Machine-learning estimates, not calculations

ML-estimated r2SCAN predicts that Ru migration by the interstitial mechanism in SiC in F-43m (3C, charge +1) has a migration barrier of 2.15 eV. ML-HSE06 gives migration of the Ni interstitial in Al<sub>2</sub>O<sub>3</sub> in R-3c (corundum, singly positive) a migration barrier of 2.11 eV. surrogate HSE06 predicts that migration of the S interstitial in ZrSiO<sub>4</sub> in I4<sub>1</sub>/amd (zircon-type, doubly positive) has a migration barrier of 1.43 eV. estimated HSE06 predicts that Ga-vacancy-assisted migration of Ga-site Sr in GaAs (net charge -4) has a migration barrier of 2.39 eV. surrogate r2SCAN gives Ti migration by the vacancy mechanism in ZnSe in F-43m (zinc-blende, on Zn's site, paired with a vacancy of Zn, charge 0) a migration barrier of 1.55 eV. ML-estimated r2SCAN gives migration of the Mo interstitial in AlAs (singly positive) a migration barrier of 1.39 eV. surrogate r2SCAN predicts that migration of the Te interstitial in ZnS in F-43m (zinc-blende, singly positive) has a migration barrier of 0.66 eV. ML-estimated r2SCAN gives migration of the vanadium interstitial in ZrO<sub>2</sub> in P2<sub>1</sub>/c (monoclinic, doubly positive) a migration barrier of 2.78 eV. estimated HSE06 gives W migration by the interstitial mechanism in GeO2 in P3121 (α-quartz, charge +1) a migration barrier of 1.23 eV.